Estimates, from a fitted model

For each compound: ML-estimated band gap [electronvolts]; ML-estimated heat of formation [eV/at.]
K6.3Na0.7NbS6O24, 3.8 -1.99
Eu2 O1 S6 Si2 Zn1, 2.6 -1.74
Li0.96Cu1.04ZnGeS4, 2.5 -0.82
ZnSc2S2.3Se1.7 [Fd-3m], 1.7 -1.74
BiSe0.7S0.3I [Pnma], 1.3 -0.37
S4 Y2 Zn1, 2.8 -1.99
La2W6SO20, 3.1 -2.45
Ge1 S1 Se1, 2.6 -0.40